At the ML-DFT (r2SCAN) level, a (101)-oriented surface of Ca3AlAs3 (Pnma, #62) shows an estimated band gap energy at the crystal face of 0.84 eV.